Predictions of a model fitted to DFT.

Calculations on Ta₂Sn₂HIO₇ in C2/m with ML-r2SCAN+rVV10 yield an effective mass of holes of 1.2 m_e.
Calculations on BaGe₄B₆S₉O₅ in I4/mmm with ML-r2SCAN+rVV10 yield an effective mass of holes of 1.6 m_e.
With ML-DFT (r2SCAN), we obtain for MgTeO₄ in Pbcn an effective mass of holes of 3 m_e.
With ML-r2SCAN+rVV10, we obtain for Ba₃Sr₂As₁₀O₂₀ in Cmcm an effective mass of holes of 4 m_e.
Calculations on Na₆AlInS₆ in P-1 with ML-DFT (r2SCAN) yield an effective mass of holes of 5 m_e.
Calculations on CaY2Ge2Rh2O14 in P-31c with ML-DFT (r2SCAN) yield an effective mass of holes of 5 m_e.
With ML-r2SCAN+rVV10, we obtain for NaAuO₂ in P-3m1 an effective mass of holes of 2.4 m_e.
With ML-r2SCAN+rVV10, we obtain for KMnN in P4/nmm an effective mass of holes of 1.3 m_e.
With ML-r2SCAN+rVV10, we obtain for RbNaCdSnSe₃ in P3m1 an effective mass of holes of 1.0 m_e.
With ML-r2SCAN+U, we obtain for CrMoF₇ in Pbcn an effective mass of holes of 12 m_e.
Calculations on Y₂SO₅ in Pnma with ML-r2SCAN+U yield an effective mass of holes of 2.4 m_e.
Calculations on K₂Li₄Hf₄GeO₁₄ in P1 with ML-DFT (r2SCAN) yield an effective mass of holes of 5 m_e.
With ML-DFT (r2SCAN), we obtain for PbHClF2 in P21/m an effective mass of holes of 1.6 m_e.
With ML-r2SCAN+rVV10, we obtain for Si₁₃H₉ClFNO in Cc an effective mass of holes of 2.2 m_e.
Calculations on PbSi₁₅F₆₄ in P-43m with ML-DFT (r2SCAN) yield an effective mass of holes of 33 m_e.
Calculations on Cs2K2CdSb2 in R-3m with ML-r2SCAN+rVV10 yield an effective mass of holes of 1.8 m_e.